Estimates for ideal, clean interfaces

film of NdTe (100) [Fm-3m] on IrO$_{2}$ (110) [P4$_{2}$/mnm]
functional: ML-r2SCAN+rVV10
W$_{sep}$: 3.01 J m-2